Learned estimates of DFT results for materials that may not exist (not first-principles results).

Calculations on a film of monoclinic MoTe2(001) on Ag2BaS2(0001) with ML-r2SCAN+rVV10 with HSE06 band edges (remark: this method failed a lab check) yield an electron barrier of 1.49 eV.

With ML-r2SCAN+rVV10 with HSE06 band edges, we obtain for P63/mmc Tm(10-10) on Fm-3m CaF2(111) (remark: this method failed a lab check; 4f levels left out) an electron barrier of 1.76 eV.

With ML-r2SCAN+rVV10 with HSE06 band edges, we obtain for a film of Hf5Te4(100) on GaGeTe(0001) (remark: this method failed a lab check) an electron barrier of 0.16 eV.

Calculations on a film of monoclinic MoO2(010) on BiGaO3(010) with ML-r2SCAN+rVV10 with HSE06 band edges (remark: this method failed a lab check) yield an electron barrier of 2.39 eV.

Calculations on I4/mmm NbPd3(112) on P-3m1 ZrSe2(0001) with ML-r2SCAN+rVV10 with HSE06 band edges (remark: this method failed a lab check) yield an electron barrier of 0.14 eV.

With ML-r2SCAN+rVV10 with HSE06 band edges, we obtain for a film of In(001) on SrH2(011) (remark: this method failed a lab check) an electron barrier of 1.49 eV.

With ML-r2SCAN+rVV10 with HSE06 band edges, we obtain for a film of ZrGe2(010) on rhombohedral CuAlO2(11-20) (remark: this method failed a lab check) an electron barrier of 1.39 eV.

With ML-r2SCAN+rVV10 with HSE06 band edges, we obtain for R-3m LiPb(10-11) on Pnma Ba3GeO(010) (remark: this method failed a lab check) an electron barrier of 0.51 eV.

Calculations on a film of W2C(101) on Sr3As4(010) with ML-r2SCAN+rVV10 with HSE06 band edges (remark: this method failed a lab check) yield an electron barrier of 0.42 eV.

Calculations on a film of Ni2Si(100) on BaS3(001) with ML-r2SCAN+rVV10 with HSE06 band edges (remark: this method failed a lab check) yield an electron barrier of 0.96 eV.

Calculations on Pnma NiGe(101) on R-3 ZnPtF6(01-12) with ML-r2SCAN+rVV10 with HSE06 band edges (remark: this method failed a lab check) yield an electron barrier of 0.98 eV.

With ML-r2SCAN+rVV10 with HSE06 band edges, we obtain for a film of ZrGe2(021) on Se(10-10) (remark: this method failed a lab check) an electron barrier of 0.97 eV.

With ML-r2SCAN+rVV10 with HSE06 band edges, we obtain for Fm-3m Pt(100) on R-3m KNdTe2(0001) (remark: this method failed a lab check; 4f levels left out) an electron barrier of 1.71 eV.

Calculations on a film of Pd3Sn(100) on NdBO3(011) with ML-r2SCAN+rVV10 with HSE06 band edges (remark: this method failed a lab check; 4f levels left out) yield an electron barrier of 3.80 eV.

Calculations on a film of YNi2(111) on rhombohedral Al2O3(0001) with ML-r2SCAN+rVV10 with HSE06 band edges (remark: this method failed a lab check) yield an electron barrier of 2.95 eV.

With ML-r2SCAN+rVV10 with HSE06 band edges, we obtain for a film of Sn(110) on SrIn2P2(0001) (remark: this method failed a lab check) an electron barrier of 0.90 eV.